Estimates, from a fitted model

Columns: ML-estimated total thermal conductivity [W m⁻¹ K⁻¹]; ML-estimated modulus of elasticity [gigapascals]; ML-estimated Debye temperature θ_D [K]; ML-estimated highest phonon frequency [cm⁻¹]
Cl₆HgK₂Na₂ = 0.62 20.0 173 270
ScSnTe₃ = 1.10 41.5 173 250
Zr₀.₉₂Mn₀.₀₈O = 6.1 239 487 560
LaNi₄As₁₂ = 7.0 157 351 280
Nb₄SiSe₄ = 1.68 123 292 410
Hg₀.₇₅Co₀.₂₅Te = 0.66 42.3 141 200
HfZnS3 = 1.89 70 263 380
Ru₂Si [Fm3̄m] = 15.1 289 430 400